Al7BN8 in Cm, Al and B on each other's sites, charge: 0 by ML-r2SCAN → energy to exchange two nearby atoms -0.92 eV
hexagonal Ti4AuC2Bi in P-6m2, No. 187 by ML-r2SCAN → predicted band gap 0.00 eV
monoclinic CrIr in P2_1/m, No. 11, (014) surface by ML-PBEsol → work function 5.05 eV
rhombohedral Cs2V3Sn2Sb3 in R-3m, No. 166, (0001) surface by ML-PBEsol → work function 1.85 eV
In0.0625Al0.6875Ga0.25Sb/In0.75Ga0.25As heterojunction grown on AlSb(001) by ML-HSE06 + spin-orbit coupling (remark: this method failed a lab check) → hole barrier from the first layer into the second 0.15 eV
GaNb3N6 in Pnma, neutral N vacancy, N-rich by ML-r2SCAN → formation energy 0.58 eV
FeNi3–diamond(110) interface by ML-r2SCAN → interface energy 4.19 J/m²
amorphous TaTeWOx (Ta:Te:W = 41:40:19) by ML-r²SCAN+rVV10 (remark: a learned potential made the glass) → Young's modulus 61 GPa
rhombohedral Li3Ga2 in R-3m, No. 166, (10-11) surface by ML-r2SCAN → work function 3.01 eV
monolayer ZrSe3 on ZrTe2 by ML-r²SCAN+rVV10 → unrelaxed work of separation 0.28 J/m²
RuAl(110)/Ta-terminated Ta2AlC(0001) stack by ML-r²SCAN+rVV10 (remark: this method failed a lab check) → work of separation 5.36 J/m²
Zr4Ta5Ti4N15 in P-4m2 by ML-r2SCAN → formation energy -1.62 eV per atom